# Neural-network predictions for known or invented materials

Task: estimate the ML-r²SCAN with HSE06's shift result for a-Zn0.4Ta0.32Ca0.28O1.48 (remark: a learned potential made the glass; this method failed a lab check).
Answer: predicted Tauc band gap 4.62 eV

Task: estimate the ML-r2SCAN result for a Zr5O2N(100) slab (C2/c).
Answer: E_vac − EF 3.43 eV

Task: estimate the ML-r²SCAN+rVV10 with HSE06 band edges result for F replacing Te in HgCd7Te8 (F-43m) (at the allowed chemical potentials that minimize its formation energy) (remark: further charges may be stable).
Answer: ΔHf (EF = E_VBM + Eg/2) 1.39 eV

Task: estimate the ML-r2SCAN result for a SrHfTaIr2(116) slab (I-4m2).
Answer: E_vac − EF 3.26 eV

Task: estimate the ML-r2SCAN result for the ZnO(000-1)/V5Si3 interface.
Answer: interface energy per unit area 0.17 J/m²

Q: What does ML-r²SCAN+rVV10 give for BaScGe2 (P21/m)?
A: The incompressibility is 57 GPa.

Q: What does ML-r2SCAN give for K4AgP3Br15 (F-43m)?
A: The incompressibility is 14.1 GPa.

Q: What does ML-r2SCAN give for a Ti3NbC4(010) slab (Cmmm)?
A: The surface energy is 1.67 J/m².

Q: What does ML-r2SCAN give for Rb4CuO4 (I4/m)?
A: The formation energy is -1.10 eV atom⁻¹.

Q: What does ML-r²SCAN, quasi-harmonic to first order give for MgCoGe (P4/nmm)?
A: The αV/3 at 300 K (r2SCAN) is 14.0 ×10⁻⁶ K⁻¹.

Task: estimate the ML-PBEsol + spin-orbit coupling result for La4CSb2 (I4/mmm).
Answer: bulk resistivity at room temperature 102 μΩ cm

Task: estimate the ML-HSE06 result for InErF6 (R-3).
Answer: high-frequency dielectric constant ε∞ 2.05

Q: What does ML-r²SCAN+U+rVV10 on a learned potential's paths give for Cl vacancy migration in AgMnVCl6 (P-31c) (ion charge: -1, path: the easiest)?
A: The diffusion barrier is 0.49 eV.

Q: What does ML-HSE06 + spin-orbit coupling give for the interface of In0.3125Ga0.6875As0.375Sb0.625 with Zn0.9375Cd0.0625Te, (001) orientation, at the in-plane lattice constant of GaSb (remark: this method failed a lab check)?
A: The hole barrier from the first layer into the second layer is 0.57 eV.

Q: What does ML-r2SCAN give for a HoRh2Ge2(110) slab (I4/mmm)?
A: The E_vac − EF is 4.15 eV.

Q: What does ML-r²SCAN+rVV10 with HSE06 band edges give for a CoAl(110) [Pm-3m]/CaO(100) [Fm-3m] stack, fit 2 (remark: this method failed a lab check)?
A: The n-SBH is 2.69 eV.